Compound & Symmetry & Functional & Result \\
\hline
Ba$_2$AuZn$_3$ & Fmmm & ML-DFT-r2SCAN & ω$_p$ 4.1 eV \\
La$_6$GeAs$_2$Se$_3$ & C2/m & ML-r2SCAN+rVV10 & ω$_p$ 3.5 eV \\
Ta4Nb2W5 & P-3 & ML-DFT-r2SCAN & ω$_p$ 6.1 eV \\
Fe4Mn8Al3Si & R-3m & ML-DFT-r2SCAN & ω$_p$ 2.6 eV \\
N$_2$ZnSn$_3$ & P4/mmm & ML-DFT-r2SCAN & ω$_p$ 5.7 eV \\
Cs3Sn4F12 & Im-3m & ML-DFT-r2SCAN & ω$_p$ 1.9 eV \\
Ba$_4$Sr$_5$Ni & I$\bar{4}$2m & ML-DFT-r2SCAN & ω$_p$ 1.4 eV \\
Na$_2$CrCl$_4$ & I4/mmm & ML-r2SCAN+U+rVV10 & ω$_p$ 1.8 eV \\
Cu2Ga3 & C2/c & ML-DFT-r2SCAN & ω$_p$ 6.5 eV \\
ZrCo$_6$As$_4$ & P$\bar{6}$2m & ML-DFT-r2SCAN & ω$_p$ 1.6 eV \\
GaAu$_2$Si$_2$ & I4/mmm & ML-r2SCAN, from the Fermi surface & mean plasma energy ħω_p 6.1 eV \\
La2Re3B7 & P2/m & ML-DFT-r2SCAN & ω$_p$ 2.5 eV \\